| Crystal | Space group | System | Method | Remark | Result |
|---|---|---|---|---|---|
| melt-quenched amorphous Si0.44Y0.28Ta0.28O1.24N0.51 | - | - | ML-r²SCAN | a learned potential made the glass | estimated band gap E_g including band-tail states 2.92 eV |
| MgZrOs4 | #216 | (100)-oriented surface | ML-r²SCAN | - | E_surf 2.53 J m⁻² |
| BaYAgSe3 | #63 | potassium at the barium position | ML-HSE | further charges may be stable | acceptor ionization energy (0/-) 0.02 eV |
| ZnAs4 | P212121 | temperature: 300 | ML-r²SCAN | - | average lattice thermal conductivity κ_L at 300 K without isotope scattering (Boltzmann transport equation, r2SCAN) 2.87 W/(m K) |
| Zr14Sc7V4In6Fe2 | #4 | - | ML-r2SCAN+U | without LO-TO splitting | highest optical phonon frequency at Γ 273 1/cm |
| Nb(110) on top of Ta-ended TaN(0001) (tungsten carbide structure) | - | - | ML-r2SCAN+rVV10 | this method failed a lab check | separation work 5.30 J m⁻² |
| Cr4BiC3 | #1 | - | ML-r²SCAN | - | α_V/3 at 300 K 9.2 10⁻⁶/K |
| Al3In | P63/mmc | - | ML-r²SCAN | - | bulk elastic modulus 72 GPa |
| Al4C3 | R-3m | neutral C vacancy, C-rich | ML-r²SCAN | - | formation enthalpy 3.40 eV |
| Ti8B11 | Imm2 | (001) surface | ML-r²SCAN | - | E_surf 2.45 J m⁻² |
| melt-quenched amorphous P38O36Ti26 (2.527 g/cm3) | - | - | ML-r²SCAN | a learned potential made the glass | total dielectric constant (electronic + ionic) 20.6 |
| ThTi2Se6 | #162 | - | ML-HSE | - | estimated bandgap 1.03 eV |
| Sb(0001) on Sb2O3(100) (valentinite structure) | - | - | ML-r2SCAN+rVV10 | this method failed a lab check | separation work 0.19 J m⁻² |
| elemental antimony (Sb) | #166 | Pt as a dilute alloying solute | ML-r2SCAN+rVV10 | - | dissolution energy from the elemental solute 0.11 eV |
| PbHfxTi1−xO3 (x = 0.5)/KNbO3 heterostructure, pseudomorphic on K0.5Na0.5Nb0.5Sb0.5O3(001) | - | - | an ML model of a dielectric-dependent hybrid + SOC | this method failed a lab check | VBO (first layer relative to the second layer) 0.99 eV |
| melt-quenched amorphous S74Ge20Si6 | - | - | ML-r2SCAN+D3 | a learned potential made the glass | formation energy per atom -0.26 eV atom⁻¹ |
| YCAl2 | #63 | (021)-oriented surface | ML-r²SCAN | - | E_surf 1.49 J m⁻² |
| P63/mmc AlTi4N3(0001) on P42/nmc HfO2(101), fit 2 | - | - | ML-r2SCAN+rVV10 with HSE06 band edges | this method failed a lab check | Φ_Bn 1.49 eV |
| C8H8BrNO2 | #4 | at T = 300 K | ML-r²SCAN | - | lattice thermal conductivity κ_pure of isotopically pure material 1.34 W/(m K) |
| BiSb3Te6 | #166 | interstitial selenium | an ML model of the study of a defect (r2SCAN+rVV10, against HSE06's band edges) | further charges may be stable | E_form (mid-gap Fermi level, growth conditions favoring the defect) 1.74 eV |
| La7Ba8Mg9 | #187 | - | ML-r2SCAN, quasi-harmonic to first order | - | α_V/3 at 300 K (r2SCAN) 17.7 10⁻⁶/K |
| Y4N3S | P63/mmc | - | ML-r²SCAN | - | plasma frequency 2.93 eV |
| Nb3Mo2C | C2/m | - | ML-r²SCAN | - | shear modulus G 99 GPa |
| Ir(111) on top of Ti-ended Ti2SC(0001) (211 MAX type) | - | - | ML-r2SCAN+rVV10 | this method failed a lab check | separation work 6.02 J m⁻² |